We used a machine-learned model to estimate what the named method would give for every value below; these are not calculations or measurements. Some random noise has been added.

Based on ML-predicted r2SCAN+rVV10, the relaxed separation work for TiO2-ended BaTiO3(001) (cubic perovskite structure) coated with Ir(001), with B at a dose of 3.2e14 cm^-2 at the boundary (remark: this method failed a lab check: a work of adhesion's change between two substrates) is estimated at about 2.4 J/m2.
Entry for an extra Cr atom between lattice sites immediately neighbouring O at an interstitial site in cubic BN: ML-predicted HSE06 neutral complex binding energy = 4.12 eV.
Property: binding energy (energy released when two neutral defects form a neutral pair); system: ZnSe (F-43m) containing the Na interstitial and an extra Ta atom between lattice sites as nearest neighbours; ML-predicted HSE06 value: 0.2 eV.
Note that the ML-predicted HSE06 binding energy (energy released when two neutral defects form a neutral pair) for Ga on the Zn sublattice paired with one Sc atom in an interstitial position at nearest-neighbour distance in zinc-blende ZnS is 1.5 eV.
[ML-predicted HSE06] The binding energy (drop in energy from two distant neutral defects to one neutral pair) for the first-neighbour pair formed by an extra Nb atom between lattice sites and one N atom in an interstitial position in ZrSiO4 (I41/amd) is 5.44 eV.
Our ML-predicted r2SCAN estimate of the solute segregation energy (energy with the dopant at its preferred interface site less that with it in the semiconductor) for the ErAu/Si(111) interface with interstitial Ti (remark: an idealized interface) is about -0.4 eV.
ML-predicted HSE06 predicts the binding energy (energy released when two neutral defects form a neutral pair) for a complex of Na at an interstitial site and Na at an interstitial site at nearest-neighbour separation in β-Si3N4 to be 1.39 eV.
The short answer is that the ML-predicted HSE06 complex binding energy (sum of the two neutral formation energies minus that of the neutral pair) for the 1NN complex of the Zr_i defect with one Hf atom in place of a host Ga atom in zinc-blende GaP is 0.6 eV.
The binding energy of the added interstitial obtained with ML-predicted HSE06 for the vacancy-dopant cluster P4V in Ge (Fd-3m) with an interstitial S atom attached (remark: all defects neutral) is about 1.8 eV.
What does ML-predicted r2SCAN give for the segregation energy (energy change on moving the dopant from inside the semiconductor to its most stable interface site) of the YGe/Si(001) heterointerface hosting a single C atom replacing Si (remark: an idealized interface)? -1.0 eV.
ML-predicted HSE06 puts the defect-defect binding energy for C on the As sublattice paired with N at an interstitial site at nearest-neighbour distance in In0.5Ga0.5As, with In and Ga in alternate (001) planes (the real alloy is mostly random) (remark: all defects neutral) at about 2.70 eV.
Going by ML-predicted r2SCAN, the interfacial dopant segregation energy for substitutional Ga on the Si site placed at the YZn3-on-Si(110) interface (remark: an idealized interface) should be -0.9 eV.
If ML-predicted r2SCAN+rVV10 is used for Os(0001) deposited over B at 2/3 monolayer coverage on rutile-type GeO2(110) (remark: this method failed a lab check: a work of adhesion's change between two substrates), the resulting relaxed interfacial work of separation is about 2.53 J/m2.
With ML-predicted r2SCAN, the relaxed separation work (lower of the values for leaving the impurity on the film or on the substrate) for a film of In(101) on anti-anatase-type Mo2N(100) with Mn at a dose of 6.0e14 cm^-2 at the interface (remark: not checked against measurements) is about 2.3 J/m².
In the ML-predicted HSE06 description of a single Si vacancy directly beside Fe on the Ge sublattice in SiGe, the pair stabilization energy (energy saved by combining two neutral defects into a neutral complex) is 1.76 eV.
